Machine-learning estimates, not calculations

Q: What does surrogate r²SCAN+rVV10 give for a film of BaSe3(001) (P-421m) on AlN(11-20) (P63mc)?
A: The work of interfacial separation is 0.71 J/m².

Task: estimate the surrogate r²SCAN+rVV10 result for a film of TmIn3(110) (Pm-3m) on ZnAl2O4(110) (Fd-3m) (remark: this method failed a lab check: work of separation).
Answer: work of interfacial separation 1.72 J/m²

Task: estimate the surrogate r²SCAN+rVV10 result for a film of Ta3S2(010) (Aem2) on Ga2AsP(112) (P-4m2) [zincblende (110)] (remark: this method failed a lab check: work of separation).
Answer: work of interfacial separation 0.29 J/m²

Q: What does surrogate r²SCAN+rVV10 give for a film of LaSF(001) (P4/nmm) on TiNiSn(100) (F-43m)?
A: The work of interfacial separation is 2.13 J/m².

Q: What does surrogate r²SCAN+rVV10 give for a film of TaSi2(10-10) (P6422) on CuAl2(101) (I4/mcm)?
A: The work of interfacial separation is 2.95 J/m².

Q: What does surrogate r²SCAN+rVV10 give for a film of Y2C(0001) (R-3m) on ZnSnP2(101) (I-42d) (remark: this method failed a lab check: work of separation)?
A: The work of interfacial separation is 2.29 J/m².

Task: estimate the surrogate r²SCAN+rVV10 result for a film of Mo(110) (Im-3m) on Co2MnSi(111) (Fm-3m).
Answer: work of interfacial separation 4.82 J/m²

Q: What does surrogate r²SCAN+rVV10 give for a film of Sn(100) (I41/amd) on Ti2N(111) (P42/mnm)?
A: The work of interfacial separation is 2.56 J/m².

Q: What does surrogate r²SCAN+rVV10 give for a film of TaN(10-10) (P-62m) on Li(110) (Im-3m)?
A: The work of interfacial separation is 2.98 J/m².

Task: estimate the surrogate r²SCAN+rVV10 result for C2/m Ni3Sn4(100) on P2/c GdTaO4(001) (remark: this method failed a lab check: work of separation).
Answer: work of interfacial separation 1.19 J/m²

Q: What does surrogate r²SCAN+rVV10 give for Fm-3m Pb(111) on Pnnm CaCl2(100) (remark: this method failed a lab check: work of separation)?
A: The work of interfacial separation is 0.17 J/m².

Task: estimate the surrogate r²SCAN+rVV10 result for a film of Fe(100) (Im-3m) on Sr3SnO(110) (Pm-3m).
Answer: work of interfacial separation 1.28 J/m²

Q: What does surrogate r²SCAN+rVV10 give for a film of InTe(110) (Fm-3m) on SnSe(100) (Pnma) (remark: this method failed a lab check: work of separation)?
A: The work of interfacial separation is 0.41 J/m².

Q: What does surrogate r²SCAN+rVV10 give for a film of PtSn(10-10) (P63/mmc) on LuPd(100) (Pm-3m)?
A: The work of interfacial separation is 3.06 J/m².

Q: What does surrogate r²SCAN+rVV10 give for a film of PaAs(100) (Fm-3m) on ZnSb2O6(100) (P42/mnm) (remark: this method failed a lab check: work of separation)?
A: The work of interfacial separation is 4.09 J/m².

Task: estimate the surrogate r²SCAN+rVV10 result for a film of TiAl(101) (P4/mmm) on ThNi2(0001) (P6/mmm).
Answer: work of interfacial separation 4.07 J/m²

Task: estimate the surrogate r²SCAN+rVV10 result for a film of Pd5B2(100) (C2/c) on YIr2(110) (Fd-3m).
Answer: work of interfacial separation 3.77 J/m²

Task: estimate the surrogate r²SCAN+rVV10 result for a film of Hf3AlN(001) (Cmcm) on Tb(10-10) (P63/mmc).
Answer: work of interfacial separation 2.78 J/m²

Task: estimate the surrogate r²SCAN+rVV10 result for a film of Cs2O(0001) (R-3m) on HfSe3(10-1) (P21/m).
Answer: work of interfacial separation 0.37 J/m²

Q: What does surrogate r²SCAN+rVV10 give for P6/mmm SrPd5(10-10) on I4/mmm Bi2O2Se(112) (remark: this method failed a lab check: work of separation)?
A: The work of interfacial separation is 1.68 J/m².

Task: estimate the surrogate r²SCAN+rVV10 result for Pnma SrZnO2(001) on P-6m2 GaSe(0001).
Answer: work of interfacial separation 0.44 J/m²

Task: estimate the surrogate r²SCAN+rVV10 result for a film of Ta2Ni(110) (I4/mcm) on MgGeO3(110) (C2/c) (remark: this method failed a lab check: work of separation).
Answer: work of interfacial separation 2.41 J/m²

Task: estimate the surrogate r²SCAN+rVV10 result for a film of MoN(10-10) (P63mc) on NiO(100) (Fm-3m) (remark: this method failed a lab check: work of separation).
Answer: work of interfacial separation 2.07 J/m²

Task: estimate the surrogate r²SCAN+rVV10 result for a film of Ti2AlN(0001) (P63/mmc) on BiNbO4(010) (Pnna) (remark: this method failed a lab check: work of separation).
Answer: work of interfacial separation 3.46 J/m²

Task: estimate the surrogate r²SCAN+rVV10 result for a film of TbHg(100) (Pm-3m) on GeAsSe(001) (Pnna) (remark: this method failed a lab check: work of separation).
Answer: work of interfacial separation 2.78 J/m²

Task: estimate the surrogate r²SCAN+rVV10 result for a film of Pt(110) (Fm-3m) on Li2O(111) (Fm-3m) (remark: this method failed a lab check: work of separation).
Answer: work of interfacial separation 1.47 J/m²

Task: estimate the surrogate r²SCAN+rVV10 result for a film of Nb(111) (Im-3m) on Pt2Si(100) (I4/mmm).
Answer: work of interfacial separation 4.27 J/m²

Q: What does surrogate r²SCAN+rVV10 give for Cmcm YGe(001) on Pm-3n Nb3Pt(110)?
A: The work of interfacial separation is 2.99 J/m².

Task: estimate the surrogate r²SCAN+rVV10 result for Fm-3m Ni(100) on Fm-3m PbS(100) (remark: this method failed a lab check: work of separation).
Answer: work of interfacial separation 2.03 J/m²

Q: What does surrogate r²SCAN+rVV10 give for a film of ScPd3(100) (Pm-3m) on KBrO3(11-20) (R3m) (remark: this method failed a lab check: work of separation)?
A: The work of interfacial separation is 3.89 J/m².

Task: estimate the surrogate r²SCAN+rVV10 result for Pm-3m BaMoO3(110) on Fm-3m ZrO2(110) (remark: this method failed a lab check: work of separation).
Answer: work of interfacial separation 1.96 J/m²

Q: What does surrogate r²SCAN+rVV10 give for a film of Nb3Pt(110) (Pm-3n) on CdP2(100) (Pna21) (remark: this method failed a lab check: work of separation)?
A: The work of interfacial separation is 2.37 J/m².